Estimates, from a fitted model

Each compound, then its ML-estimated Poisson's ratio
La$_2$MgSn$_2$ = 0.24
Nb$_{3.3}$Ge$_{0.7}$ = 0.32
CeVMo = 0.35
Ca$_4$Sn$_5$O$_{14}$ = 0.29
Mg$_3$Sb$_{1.97}$Te$_{0.03}$ = 0.33
Ag$_2$AlB$_2$ (Cmmm) = 0.30
NaB$_{5.3865}$N$_{0.2835}$ = 0.20
GdAlCu$_4$ = 0.30
WO$_{0.047}$N$_{0.893}$ = 0.31
Ti6BN9 = 0.28
Sm$_3$InN$_4$ = 0.26
KH$_7$C$_6$N$_4$ = 0.29
Tb6SiGe6O23 = 0.32
Ba$_2$Li$_6$Mg$_5$Si$_5$ = 0.20
Ti$_3$Al$_{0.97}$Zr$_{0.03}$CN = 0.20
TaTiMo = 0.34
Al$_2$Ca$_5$O$_{23}$Sm$_2$Sn$_6$ = 0.30
Y12Ti3V2S12O17 = 0.30
Ga0.02Sn0.98Te = 0.26
YFeTa2 = 0.32
Pd3C = 0.37
Hf0.96Ti0.04O0.967 = 0.27
PO2 = 0.25
K$_3$Zr$_2$Br$_3$N$_2$Cl$_2$ = 0.27
Nb$_{0.1}$Ti$_{0.9}$P$_{0.93}$ = 0.23
B$_2$N = 0.19
YCr$_4$O$_3$ = 0.26
TaF4.95Cl0.05 = 0.23
Cr$_{0.12}$V$_{1.88}$O$_5$ (Pmmn) = 0.29
LaHo$_2$PO$_7$ = 0.30
MoGa$_2$ = 0.27
Au$_{0.95}$Mn$_{0.05}$ = 0.41